Compound & Functional & Remark & Ec − EF at the interface [eV] \\
\hline
Pt3Te4 on InP(001) & ML-r2SCAN with HSE06 band edges & this method failed a lab check & 0.6 \\
ZrGa on 3C-SiC(001) & ML-r2SCAN with HSE06 band edges & this method failed a lab check & 0.5 \\
ErAu on InAlP2(001) & ML-r2SCAN with HSE06 band edges & this method failed a lab check; 4f levels left out & 0.8 \\
TiPt8 contact to Si(001), with interfacial Ge & ML-r2SCAN with HSE06 band edges & this method failed a lab check & 0.7 \\
MgCu2 on Si(110) & ML-r2SCAN with HSE06 band edges & this method failed a lab check & 0.5 \\
Zr2Ni contact to Ge(110) & ML-r2SCAN with HSE06 band edges & this method failed a lab check & 0.6 \\
Gd3Si5 contact to GaN(000-1) & ML-r2SCAN with HSE06 band edges & this method failed a lab check; 4f levels left out & 0.3 \\
Nb3Os contact to diamond(001) & ML-r2SCAN with HSE06 band edges & this method failed a lab check & 4.0 \\
Nb2AlC contact to SiGe(110) & ML-r2SCAN with HSE06 band edges & this method failed a lab check & 0.5 \\
TiZn3 contact to c-BN(001) & ML-r2SCAN with HSE06 band edges & this method failed a lab check & 3.1 \\
Rh2P contact to c-BN(110) & ML-r2SCAN with HSE06 band edges & this method failed a lab check & 2.9 \\
TiPt8 on InAlAs2(110) & ML-r2SCAN with HSE06 band edges & this method failed a lab check & 0.6 \\
LaNi3 contact to Si(111) & ML-r2SCAN with HSE06 band edges & this method failed a lab check & 0.4 \\
Mo3Os contact to CdTe(110) & ML-r2SCAN with HSE06 band edges & this method failed a lab check & -0.1 \\
NbRh3 on Si(110) & ML-r2SCAN with HSE06 band edges & this method failed a lab check & 0.6 \\
Zr2Cu contact to Ge(110) & ML-r2SCAN with HSE06 band edges & this method failed a lab check & 0.6 \\
ScNi2Ga on InAs(001) & ML-r2SCAN with HSE06 band edges & this method failed a lab check & -0.6 \\
TaAl3 on ZnTe(110) & ML-r2SCAN with HSE06 band edges & this method failed a lab check & 1.0 \\
MgIr2 contact to 4H-SiC(0001) & ML-r2SCAN with HSE06 band edges & this method failed a lab check & 1.4 \\
CoPt3 contact to GaSb(001) & ML-r2SCAN with HSE06 band edges & this method failed a lab check & 0.4 \\
W2B contact to Ge(001) & ML-r2SCAN with HSE06 band edges & this method failed a lab check & 0.6 \\
InBi contact to InP(001) & ML-r2SCAN with HSE06 band edges & this method failed a lab check & 0.5 \\
PtZn on Si(111) & ML-r2SCAN with HSE06 band edges & this method failed a lab check & 0.7 \\
Ni2In on CdS(000-1) & ML-r2SCAN with HSE06 band edges & this method failed a lab check & 0.3 \\
NiP on diamond(110) & ML-r2SCAN with HSE06 band edges & this method failed a lab check & 4.2 \\
BePd contact to InAlP2(110) & ML-r2SCAN with HSE06 band edges & this method failed a lab check & 1.1 \\
InP3 contact to ZnTe(110) & ML-r2SCAN with HSE06 band edges & this method failed a lab check & 1.2 \\
V3Pd contact to 4H-SiC(0001) & ML-r2SCAN with HSE06 band edges & this method failed a lab check & 1.0 \\
NbO contact to diamond(001) & ML-r2SCAN with HSE06 band edges & this method failed a lab check & 4.1 \\
Y5Si3 contact to Ge(001) & ML-r2SCAN with HSE06 band edges & this method failed a lab check & 0.3 \\
Cu2Sb contact to 6H-SiC(0001) & ML-r2SCAN with HSE06 band edges & this method failed a lab check & 1.0 \\
CaMg2 contact to In2AsP(110) & ML-r2SCAN with HSE06 band edges & this method failed a lab check & -0.3 \\